| Compound | Symmetry | System | Theory | IP [eV] |
|---|---|---|---|---|
| lanthanum aluminate (LaAlO3) | Pm-3m | (211)-oriented surface | ML-r2SCAN+rVV10 | 6.50 |
| Tl2WO4 | C2/m | (20-1) surface | ML-r2SCAN+rVV10 | 5.71 |
| Bi2O12Se3 (010) surface | P21/c | - | ML-r2SCAN+rVV10 | 8.35 |
| ordered Sc0.5Al0.5N (101) surface | I-42d | - | ML-r2SCAN+rVV10 | 4.22 |
| As3FeO8Sn (210) surface | P42/mbc | - | ML-r²SCAN | 6.02 |
| NaAcMo2O8 | I-4 | (114) surface | ML-r²SCAN | 7.33 |
| Ca2S4Ti (100) surface | Fd-3m | - | ML-r²SCAN | 6.13 |
| BrI2Rb3 (10-12) surface | P-3m1 | - | ML-r2SCAN+rVV10 | 5.73 |
| SrN2I2 | C2/m | (110) surface | ML-r2SCAN+rVV10 | 6.80 |
| PbFCl-type lanthanum fluorosulfide (101) surface | - | - | ML-r²SCAN | 6.05 |
| AlBa2O5Sc (001) surface | Pnma | - | ML-r²SCAN | 5.10 |
| Cu2HgS4Sn (112) surface | Cmc21 | - | ML-r²SCAN | 5.22 |
| NiO15PaSr2V4 (001) surface | P21 | - | ML-PBEsol | 4.35 |
| Mg16Se13S3 | P63/mmc | (10-13) surface | ML-r²SCAN | 5.50 |
| Cl8GeSr3 (105) surface | I4/mmm | - | ML-r²SCAN | 6.86 |
| Bi2BrO4Sc (101) surface | P4/mmm | - | ML-r²SCAN | 5.89 |
| BeHg3S4 (11-1) surface | P2/c | - | ML-r2SCAN+rVV10 | 6.00 |
| Sr3MgIrO6 | R-3c | (10-10) surface | ML-r²SCAN | 2.53 |
| ordered YHf0.5Ti0.5SbO6 (11-2) surface | C2/m | - | ML-r²SCAN | 6.86 |
| O4SbSc (31-2) surface | P21/c | - | ML-r2SCAN+U | 7.73 |
| monocalcium aluminate (CaAl2O4) | Fd-3m | (111)-oriented surface | ML-r2SCAN+rVV10 | 3.48 |
| Y12Mn3AsO28 | P-42m | (101) surface | ML-r²SCAN | 5.62 |
| Au2CaSn2Ti (110) surface | I-42d | - | ML-r²SCAN | 3.93 |
| In2Mo7Se12S7 | P-1 | (001) surface | ML-r2SCAN+rVV10 | 5.32 |